Properties predicted by machine learning for real and hypothetical materials:

With an ML model of a dielectric-dependent hybrid + SOC, we obtain for the β-(In$_{0.125}$Ga$_{0.875}$)$_2$O$_3$/β-(Al$_{0.75}$In$_{0.25}$)$_2$O$_3$ heterojunction, pseudomorphic on β-In$_2$O$_3$(001) (remark: this method failed a lab check) a conduction band lineup (β-Al$_{1.5}$In$_{0.5}$O$_3$ measured from β-In$_{0.25}$Ga$_{1.75}$O$_3$) of 0.9 eV.
With ML-DFT-HSE06, we obtain for MnC6N2H4Br2 (P21, No. 4) a predicted E$_g$ of 3.0 eV.
Calculations on Na4BiPSe6 (P1) with ML-DFT-HSE06 yield a predicted E$_g$ of 2.1 eV.
Calculations on a (001) slab of calcium hafnium sulfide CaHf$_3$S$_6$ (No. 12) with ML-r2SCAN+rVV10 yield a γ$_{surf}$ of 0.6 J m⁻².